Properties predicted by machine learning:

Crystal & Space group & System & Functional & Remark & Result \\
\hline
C13H16V2O4 & P-1 & - & ML-r2SCAN+rVV10 & - & effective hole mass 18.0 m_0 \\
BaMg2As2(1 0 1) surface & I4/mmm & from the bulk band edges & ML-HSE06 & - & ionization potential (IP) 4.19 eV \\
ZrAu4(1 1 0) surface & I4/m & - & ML-r2SCAN & - & surface energy per unit area 1.32 J m-2 \\
amorphous TiO2-Al2O3-HfO2 (molar ratio 65.8:24.2:9.9) & - & - & ML-r2SCAN+rVV10 & a learned potential made the glass & modulus of elasticity in tension 142 GPa \\
Ca2Au4ScSn & P-3m1 & - & ML-r2SCAN & - & modulus of rigidity 28.4 GPa \\
I4/mmm Y2BiO2(001)/I-42d AgAlSe2(101) interface & - & - & ML-r2SCAN+rVV10 with HSE06 band edges & this method failed a lab check & Schottky barrier to the conduction band 0.43 eV \\
Cu2SnTe2 & C2/c & (11-3) surface & ML-r2SCAN+rVV10 & - & surface energy per unit area 0.37 J m-2 \\
Fm-3m Li2Se(111) on P63/mmc GaSe(0001) & - & - & ML-r2SCAN+rVV10 & this method failed a lab check & work of interfacial separation 0.25 J m-2 \\
Cs4Ge3HF11(2 0 1) surface & P213 & from the bulk band edges & ML-HSE06 & - & ionization potential (IP) 6.36 eV \\
Mg4Zr3TiO12(1 0 0) surface & I4mm & - & ML-r2SCAN+rVV10 & - & ionization potential (IP) 6.15 eV \\
HfSb on amorphous Al2O3 & - & - & ML-r2SCAN & a learned potential made the glass; this method failed a lab check & effective work function (EWF) 4.03 eV \\
amorphous ZrO2-TiO2-Nb2O5 (molar ratio 56.5:38.7:4.7) & - & - & ML-r2SCAN+rVV10 & a learned potential made the glass & mass density ρ_m 4.91 g/cm^3 \\